Estimates from a network trained on simulations for known or invented materials (not first-principles results).

We ran ML-GGA-PBEsol on a (11-21)-oriented CaY9SnSb9Rh8 surface [P31m] and found that its surface formation energy is 1.22 J m-2.
When Fm-3m ZrN(100) on R-3m PdCoO2(0001) is calculated with ML-r2SCAN+rVV10 (remark: this method failed a lab check), the work of interfacial separation is 4.22 J m-2.
We ran ML-r²SCAN on Ir3Tc/amorphous Al2O3 (remark: a learned potential made the glass; this method failed a lab check) and found that its effective gate work function φm,eff is 4.84 eV.
When ZnB3As3Te [R3m] (temperature: 300) is calculated with ML-r²SCAN, the isotopically pure average lattice thermal conductivity at 300 K (r2SCAN, BTE) is 34 W m⁻¹ K⁻¹.
We ran ML-r2SCAN+rVV10 on a-Al0.41Si0.37B0.22O1.69 (remark: a learned potential made the glass) and found that its formation energy per atom (E_form) is -2.94 eV per atom.
We ran ML-r²SCAN on Ca in an hcp Co matrix (T = 600 K) and found that its grain-boundary segregation free energy ΔG_seg is -1.37 eV.
When AlRhGe2 [Pmc21] is calculated with ML-r²SCAN, the plasma energy is 3.92 eV.
We ran ML-HSE on YGeTaO6 [P-31c] and found that its estimated band gap is 5.27 eV.
When the Co_B–B_Co double antisite in BCo7 [Fm-3m] (charge: 0) is calculated with ML-r²SCAN, the energy required to interchange two atoms on nearby lattice sites is 0.83 eV.
When the (21-30) surface of NaC2 [P63/mmc] is calculated with ML-r2SCAN+rVV10, the surface formation energy is 0.44 J m-2.
We ran ML-r2SCAN+rVV10 on a-Ge0.62Ga0.26Ta0.12O1.93 (remark: a learned potential made the glass) and found that its formation energy per atom (E_form) is -1.93 eV per atom.
When La2Sn3Te6 [C2/m] is calculated with ML-HSE, the estimated band gap is 1.19 eV.